Properties predicted by machine learning for materials that may not exist (not calculations).

ML-r²SCAN run on tetragonal BaHfN2 (P4/nmm, no. 129), (114) face, from the bulk band edges finished: ionization energy = 2.85 eV
ML-HSE run on monoclinic Sn20TeSe16S3 (Cm, no. 8), (110) face, from the bulk band edges finished: ionization energy = 4.69 eV
ML-HSE run on monoclinic NaFeP2O7 (P2_1, no. 4), (100) face, from the bulk band edges finished: ionization energy = 9.03 eV
ML-r²SCAN run on monoclinic Ag3BiF6 (P2_1/c, no. 14), (100) face, from the bulk band edges finished: ionization energy = 6.28 eV
ML-r²SCAN run on PbZr2O6 (C2/m), (010) surface, from the bulk band edges finished: ionization energy = 7.16 eV
ML-r²SCAN run on Nd2Ge2Se7 (P21/m), (001) surface, from the bulk band edges (remark: 4f levels left out) finished: ionization energy = 5.69 eV
ML-HSE run on trigonal barium cadmium niobate (Ba3CdNb2O9) (P-3m1, no. 164), (10-10) face, from the bulk band edges finished: ionization energy = 6.04 eV
ML-HSE run on orthorhombic ruthenium diarsenide (RuAs2) (Pnnm, no. 58), (110) face, from the bulk band edges finished: ionization energy = 5.64 eV